Surrogate-model predictions

Q: What does surrogate r2SCAN give for Cl_Ni bound to a nearest-neighbour Ni vacancy in NiSi2 (fluorite-type)?
A: The migration barrier is 2.68 eV.

Task: estimate the estimated HSE06 result for La on Zr's site next to Na on Hf's site in Hf0.5Zr0.5O2 in hafnia's polar orthorhombic form, with Hf and Zr in alternate (001) planes (remark: shallow levels aren't counted).
Answer: +1/0 ionization level above the VBM 0.61 eV

Q: What does surrogate r2SCAN give for vacancy-mediated Ba diffusion in InP (F-43m) (zinc-blende, on In's site, paired with a vacancy of In, charge -4)?
A: The migration enthalpy is 2.17 eV.

Q: What does estimated HSE06 give for vacancy-mediated Hf diffusion in AlN (P63mc) (wurtzite, on Al's site, paired with a vacancy of Al, charge -2)?
A: The kinetic barrier to long-range diffusion is 2.63 eV.

Q: What does ML-estimated HSE06 give for Ca on Sn's site next to In on Sn's site in rutile SnO2 (remark: shallow levels aren't counted)?
A: The distance of the -2/-3 level below the conduction band is 0.88 eV.

Q: What does ML-predicted HSE06 give for the P_O substitutional defect as a nearest neighbour of a single Fe atom replacing Hf in monoclinic HfO2 (remark: shallow levels aren't counted)?
A: The transition level below conduction band (-2/-3) is 1.78 eV.

Q: What does surrogate HSE06 give for substitutional Mg on the Si site adjacent to a single Te atom replacing O in α-quartz SiO2 (P3221) (remark: shallow levels aren't counted)?
A: The +3/+2 level, VBM-referenced is 1.21 eV.

Task: estimate the surrogate HSE06 result for the 1NN complex of one Ni atom in an interstitial position with a single Mo atom replacing Si in orthorhombic Si2N2O (remark: shallow levels aren't counted).
Answer: transition level above valence band (0/-1) 4.63 eV

Task: estimate the surrogate r2SCAN result for interstitial Zr diffusion in GaP (F-43m) (zinc-blende, charge +4).
Answer: migration barrier 2.17 eV

Task: estimate the ML-predicted HSE06 result for Mn at an interstitial site directly beside the W-on-B substitution in h-BN.
Answer: binding energy (Fermi level at the conduction band's bottom) 2.06 eV

Task: estimate the ML-estimated HSE06 result for Mg on C's site next to interstitial Cu in C (Fd-3m).
Answer: binding energy (positive if they attract) (Mg_C(-2) + Cu_i(+1) → Mg_C–Cu_i(-1)) 3.99 eV

Q: What does ML-estimated HSE06 give for W on Y's site next to interstitial Be in bixbyite Y2O3 (remark: shallow levels aren't counted)?
A: The ε(+5/+4) − E_V is 1.83 eV.